Estimates, from a fitted model

Columns: ML-estimated volume per atom [Å³]; ML-estimated melting temperature [K]; ML-estimated compression modulus [GPa]
Ca3Sr3GaN5: 18.94 1500 72
CsCa₀.₉₈Tm₀.₀₂Cl₁.₆Br₁.₄: 33.9 1100 21.3
H₈Pd₄FeI₂: 12.53 720 48.0
Sr₂Co₂ClF₇: 14.86 1200 64
Hf₃Mg₃AgF₂₀: 14.05 1200 59
NaH₄SC₄I₃O₆ (P2₁/c, monoclinic): 17.03 460 13.0
Zr₅NaBi₃: 23.4 1800 84
Na2TePtO6: 12.02 1300 90